Estimates, from a fitted model

compound | ML-estimated total thermal conductivity [W/(m K)]
Gd2Ho2Sc2Si6O21: 3.3
Sm3TaO7: 1.2
CdAsRh3 (C2/m): 13
Gd2.94Pb0.06Fe5O12 (Ia-3d): 4.6
Zr0.87Y0.13O1.926: 2.4
Na2HfBi2Se6: 0.58
RuSiP2: 16
platinum carbide: 25